These calculated values have been blurred a little, so none is exact

Task: estimate the approximate HSE06 result for the nearest-neighbour configuration of substitutional Y on the Hf site and the Y_Hf substitutional defect in ferroelectric orthorhombic HfO2.
Answer: complex binding energy with E_F at mid-gap -0.04 eV